Neural-network predictions for possibly hypothetical materials (not calculations).

We ran ML-r2SCAN meta-GGA on HfVPt4Mg2 (P4/mmm) and found that its magnetic moment is 0.000 μB per atom.

We ran ML-r²SCAN+U+rVV10 on Ni3O2(TiO3) (P21/c) and found that its magnetic moment is 0.001 μB per atom.

When TiZnAl2S5 (P21) is calculated with ML-r2SCAN meta-GGA, the magnetic moment is 0.077 μB per atom.

When GaHSe (P42/mmc) is calculated with ML-r2SCAN meta-GGA, the magnetic moment is 0.000 μB per atom.